According to ML-r2SCAN with hybrid band edges, amorphous Zr0.6Pr0.4O1.8 on GaN (remark: a learned potential made the glass; this method failed a lab check; 4f levels left out) has a CBO (Zr₀.₆Pr₀.₄O₁.₈ relative to GaN) of 1.5 eV.
At the ML-r2SCAN with hybrid band edges level, amorphous B0.9In0.1O1.29N0.14 on 4H-SiC (remark: a learned potential made the glass; this method failed a lab check) shows a CBO (B₀.₉In₀.₁O₁.₂₉N₀.₁₄ relative to 4H-SiC) of 2.0 eV.
At the ML-r2SCAN with hybrid band edges level, amorphous Zr0.9Ca0.1O1.9 on monolayer WSe2 (remark: a learned potential made the glass; this method failed a lab check) shows a CBO (Zr₀.₉Ca₀.₁O₁.₉ relative to WSe₂) of 1.4 eV.
At the ML-r2SCAN with hybrid band edges level, amorphous Ga0.9Hf0.1O1.33N0.15 on Si (remark: a learned potential made the glass; this method failed a lab check) shows a CBO (Ga₀.₉Hf₀.₁O₁.₃₃N₀.₁₅ relative to Si) of -0.3 eV.
At the ML-r2SCAN with hybrid band edges level, a-Ta₂Zr₂O₉ on top of InAlAs₂ (remark: a learned potential made the glass; this method failed a lab check) shows a CBO (Ta₂Zr₂O₉ relative to InAlAs₂) of 1.1 eV.
According to ML-r2SCAN with hybrid band edges, a-Sr₀.₆Al₀.₄O₁.₅₄Si₀.₁₇ on top of InGaAs₂ (remark: a learned potential made the glass; this method failed a lab check) has a CBO (Sr₀.₆Al₀.₄O₁.₅₄Si₀.₁₇ relative to InGaAs₂) of 2.9 eV.
According to ML-r2SCAN with hybrid band edges, a-BeO₀.₆₁N₀.₂₆ on top of ML WS₂ (remark: a learned potential made the glass; this method failed a lab check) has a CBO (Be₁O₀.₆₁N₀.₂₆ relative to WS₂) of 3.2 eV.
According to ML-r2SCAN with hybrid band edges, amorphous Ti0.7Zr0.3O1.71N0.19 on InGaP2 (remark: a learned potential made the glass; this method failed a lab check) has a CBO (Ti₀.₇Zr₀.₃O₁.₇₁N₀.₁₉ relative to InGaP₂) of 0.6 eV.
At the ML-r2SCAN with hybrid band edges level, amorphous Dy0.6Sm0.4O1.5 on 4H-SiC (remark: a learned potential made the glass; this method failed a lab check; 4f levels left out) shows a CBO (Dy₀.₆Sm₀.₄O₁.₅ relative to 4H-SiC) of -0.3 eV.
According to ML-r2SCAN with hybrid band edges, a-Sc₀.₇La₀.₃O₁.₅ on top of GaN (remark: a learned potential made the glass; this method failed a lab check) has a CBO (Sc₀.₇La₀.₃O₁.₅ relative to GaN) of 1.7 eV.
At the ML-r2SCAN with hybrid band edges level, a-Be₀.₇Cu₀.₃O on top of GaAs (remark: a learned potential made the glass; this method failed a lab check) shows a CBO (Be₀.₇Cu₀.₃O₁ relative to GaAs) of 1.7 eV.
At the ML-r2SCAN with hybrid band edges level, a-AlLaO₃ on top of InGaAs₂ (remark: a learned potential made the glass; this method failed a lab check) shows a CBO (AlLaO₃ relative to InGaAs₂) of 3.0 eV.
According to ML-r2SCAN with hybrid band edges, a-In₀.₆La₀.₄O₁.₅ on top of GaN (remark: a learned potential made the glass; this method failed a lab check) has a CBO (In₀.₆La₀.₄O₁.₅ relative to GaN) of -0.5 eV.
According to ML-r2SCAN with hybrid band edges, a-Lu₀.₅Zr₀.₅O₁.₅N₀.₁₇ on top of SiGe (remark: a learned potential made the glass; this method failed a lab check) has a CBO (Lu₀.₅Zr₀.₅O₁.₅N₀.₁₇ relative to SiGe) of 1.8 eV.
According to ML-r2SCAN with hybrid band edges, amorphous Hf0.7Ga0.3O1.85 on Ge (remark: a learned potential made the glass; this method failed a lab check) has a CBO (Hf₀.₇Ga₀.₃O₁.₈₅ relative to Ge) of 2.3 eV.
At the ML-r2SCAN with hybrid band edges level, a-Ga₂Ca₂O₅ on top of 4H-SiC (remark: a learned potential made the glass; this method failed a lab check) shows a CBO (Ga₂Ca₂O₅ relative to 4H-SiC) of -0.6 eV.
At the ML-r2SCAN with hybrid band edges level, a-Lu₀.₇Dy₀.₃O₁.₅ on top of 4H-SiC (remark: a learned potential made the glass; this method failed a lab check; 4f levels left out) shows a CBO (Lu₀.₇Dy₀.₃O₁.₅ relative to 4H-SiC) of -0.1 eV.
According to ML-r2SCAN with hybrid band edges, a-Si₀.₆Ta₀.₄O₁.₆I₀.₄ on top of InGaP₂ (remark: a learned potential made the glass; this method failed a lab check) has a CBO (Si₀.₆Ta₀.₄O₁.₆I₀.₄ relative to InGaP₂) of 1.7 eV.
According to ML-r2SCAN with hybrid band edges, a-Hf₀.₉Y₀.₁O₁.₉₅ on top of ML WSe₂ (remark: a learned potential made the glass; this method failed a lab check) has a CBO (Hf₀.₉Y₀.₁O₁.₉₅ relative to WSe₂) of 1.7 eV.
According to ML-r2SCAN with hybrid band edges, a-Si₂Ta₂O₉ on top of ML WS₂ (remark: a learned potential made the glass; this method failed a lab check) has a CBO (Si₂Ta₂O₉ relative to WS₂) of 1.0 eV.
According to ML-r2SCAN with hybrid band edges, a-AlErO₃ on top of ML WS₂ (remark: a learned potential made the glass; this method failed a lab check; 4f levels left out) has a CBO (AlErO₃ relative to WS₂) of 2.7 eV.
According to ML-r2SCAN with hybrid band edges, a-Zr₀.₆La₀.₄O₁.₈ on top of ML WSe₂ (remark: a learned potential made the glass; this method failed a lab check) has a CBO (Zr₀.₆La₀.₄O₁.₈ relative to WSe₂) of 2.3 eV.
According to ML-r2SCAN with hybrid band edges, a-Sc₀.₇B₀.₃O₀.₉₁N₀.₃₉ on top of InGaAs₂ (remark: a learned potential made the glass; this method failed a lab check) has a CBO (Sc₀.₇B₀.₃O₀.₉₁N₀.₃₉ relative to InGaAs₂) of 2.7 eV.
According to ML-r2SCAN with hybrid band edges, amorphous Ta1O1.82N0.45 on monolayer WS2 (remark: a learned potential made the glass; this method failed a lab check) has a CBO (Ta₁O₁.₈₂N₀.₄₅ relative to WS₂) of 0.4 eV.
At the ML-r2SCAN with hybrid band edges level, a-Hf₀.₇Al₀.₃O₁.₁₃N₀.₄₈ on top of Si (remark: a learned potential made the glass; this method failed a lab check) shows a CBO (Hf₀.₇Al₀.₃O₁.₁₃N₀.₄₈ relative to Si) of 1.1 eV.
According to ML-r2SCAN with hybrid band edges, amorphous B0.8Al0.2O1.5 on GaN (remark: a learned potential made the glass; this method failed a lab check) has a CBO (B₀.₈Al₀.₂O₁.₅ relative to GaN) of 4.5 eV.
According to ML-r2SCAN with hybrid band edges, amorphous Al0.6Ta0.4O1.9 on InSb (remark: a learned potential made the glass; this method failed a lab check) has a CBO (Al₀.₆Ta₀.₄O₁.₉ relative to InSb) of 3.0 eV.
According to ML-r2SCAN with hybrid band edges, amorphous LuNbO4 on GaN (remark: a learned potential made the glass; this method failed a lab check) has a CBO (LuNbO₄ relative to GaN) of 1.1 eV.
According to ML-r2SCAN with hybrid band edges, a-Mg₂Al₂O₅ on top of GaAs (remark: a learned potential made the glass; this method failed a lab check) has a CBO (Mg₂Al₂O₅ relative to GaAs) of 1.9 eV.
At the ML-r2SCAN with hybrid band edges level, a-Sr₀.₈La₀.₂O₁.₁ on top of 4H-SiC (remark: a learned potential made the glass; this method failed a lab check) shows a CBO (Sr₀.₈La₀.₂O₁.₁ relative to 4H-SiC) of -0.6 eV.
At the ML-r2SCAN with hybrid band edges level, amorphous Tm0.7Zn0.3O1.35 on Si (remark: a learned potential made the glass; this method failed a lab check; 4f levels left out) shows a CBO (Tm₀.₇Zn₀.₃O₁.₃₅ relative to Si) of 1.0 eV.
At the ML-r2SCAN with hybrid band edges level, amorphous Zr0.6Sn0.4O2 on SiGe3 (remark: a learned potential made the glass; this method failed a lab check) shows a CBO (Zr₀.₆Sn₀.₄O₂ relative to SiGe₃) of 0.8 eV.